Machine-learning estimates, not calculations

When the 1NN complex of N occupying one O site with a single Te atom replacing O in monoclinic HfO2 (P21/c) is calculated with ML-HSE06 (remark: shallow levels aren't counted), the transition level above valence band (+5/+3) is 1.17 eV.